NbAsO3 in #4 was studied in ML-r2SCAN+rVV10, where its predicted band gap equals 0.00 eV.
melt-quenched amorphous 63SiO2·27.4B2O3·9.6P2O5 was studied in ML-DFT (r2SCAN) (remark: a learned potential made the glass), where its total dielectric constant (electronic + ionic) equals 3.80.
Within ML-DFT (r2SCAN), the (121) facet of Ag2Ti3Si5 in #72 is found to have an electron work function of 4.39 eV.
P3121 AlPO4(0001) on R-3 BaSnF6(11-20) was studied in ML-r2SCAN+rVV10 (remark: this method failed a lab check), where its W_sep equals 1.27 J m-2.